Surrogate-model predictions

According to surrogate r2SCAN+rVV10, B2 TiTc (100) on top of trigonal Zr$_5$Te$_6$ (11-20) has a separation work of 3.6 J m⁻².
According to surrogate r2SCAN+rVV10, cubic InP (110) on top of rock-salt KI (110) has a separation work of 0.3 J m⁻².